Task: estimate the ML-DFT-r2SCAN result for an Ir2Si contact to F-terminated diamond (110).
Answer: interfacial energy per unit area (γ_int) -2.9 J/m^2

Q: What does ML-DFT-r2SCAN give for glassy (SiO2)0.699(Al2O3)0.205(SrO)0.096 (remark: a learned potential made the glass)?
A: The ε(0) is 5.6.

Task: estimate the ML-DFT-r2SCAN result for a largely disordered AlTi electrode on a-HfO2 (remark: a learned potential made the glass; this method failed a lab check).
Answer: effective work function of the metal on the dielectric 3.7 eV

Task: estimate the ML-DFT-r2SCAN result for Nb4V4Cr6Ga3Fe (Pm).
Answer: G 79 GPa

Q: What does ML-DFT-r2SCAN give for the barium yttrium holmium sulfide BaYHoS4 (P31)?
A: The ΔHf is -2.4 eV/atom.

Q: What does ML-DFT-r2SCAN give for the lanthanum vanadium oxide LaVO3 (P1)?
A: The bulk modulus B0 is 173 GPa.

Task: estimate the ML-DFT-HSE06 result for the lithium scandium sulfide LiSc2S3 (P-3m1).
Answer: estimated electronic band gap 0.0 eV

Q: What does ML-DFT-r2SCAN give for RbHoP4O12 (P21/c)?
A: The electron band mass is 0.5 mₑ.

Task: estimate the ML-r2SCAN+rVV10 with HSE06 band edges result for cubic NaBr (100) on a tetragonal AlInAs2 (112) [zincblende (110)] substrate, fit 2.
Answer: VBM of the film relative to the substrate -2.6 eV

Q: What does ML-DFT-r2SCAN give for Fr2OsO2F4 (C2/m)?
A: The electron band mass is 10 mₑ.

Task: estimate the ML-DFT-r2SCAN result for a HfOs electrode on a-SiO2 (remark: a learned potential made the glass; this method failed a lab check).
Answer: effective work function of the metal on the dielectric 3.8 eV

Q: What does ML-DFT-r2SCAN give for glassy Y0.9Si0.1O0.62N0.62 (remark: a learned potential made the glass)?
A: The ε(0) is 20.

Q: What does ML-DFT-r2SCAN give for the cerium titanium germanide CeTiGe3 (P63/mmc)?
A: The estimated electronic band gap is 0.0 eV.

Q: What does ML-DFT-r2SCAN give for the sodium molybdenum fluoride Na2MoF8 (P1)?
A: The electron band mass is 20 mₑ.

Q: What does an ML model of a learned potential give for glassy Si0.69Al0.21Y0.1O1.56N0.19?
A: The density is 2.7 g/cm^3.

Task: estimate the ML-DFT-r2SCAN result for the rubidium vanadium oxide RbVO3 (Pbcm).
Answer: electronic dielectric constant 3.0

Q: What does ML-DFT-r2SCAN give for Ta alloyed with Re (T = 600 K)?
A: The segregation free energy at grain boundaries (ΔF_seg) is -0.1 eV.

Task: estimate the ML-DFT-r2SCAN result for the potassium calcium aluminum fluoride KCaAlF6 (Imma) (remark: without LO-TO splitting).
Answer: highest optical phonon frequency at Γ 668 cm-1

Q: What does ML-DFT-r2SCAN give for intermetallic LaCa3Al (Fmm2)?
A: The unscreened plasma frequency is 1.8 eV.

Q: What does ML-r2SCAN+rVV10 give for the strontium indium tin sulfide Sr2In2SnS7 (P-1) (temperature: 300)?
A: The κL (avg., isotopically pure, 300 K, r2SCAN-BTE) is 1.4 W/(m K).

Task: estimate the ML-DFT-r2SCAN result for glassy (Al2O3)0.618(P2O5)0.127(SiO2)0.182(B2O3)0.073 (remark: a learned potential made the glass).
Answer: ε(0) 6.5

Task: estimate the ML-r2SCAN+rVV10 result for Ca12Mg4Cd3Hg9O28 (P21/c).
Answer: bulk modulus B0 99 GPa

Q: What does an ML model of a dielectric-dependent hybrid + spin-orbit coupling give for a β-(AlxGa1−x)2O3 (x = 0.75)/β-(AlxGa1−x)2O3 (x = 0.625) heterostructure (substrate: β-AlGaO3(001)) (remark: this method failed a lab check)?
A: The VBM of the first layer relative to the second layer is -0.1 eV.

Task: estimate the ML-DD-RSH-CAM result for zirconium-site aluminum in Ag2Zr(SeO3)2F2 (Cmce) (remark: further charges may be stable).
Answer: E(-1/0) - E_VBM 1.7 eV